Ta3SiN (space group Cmcm) by ML-DFT (r2SCAN) => ρλ along the worst axis 21 ×10⁻¹⁶ Ω m²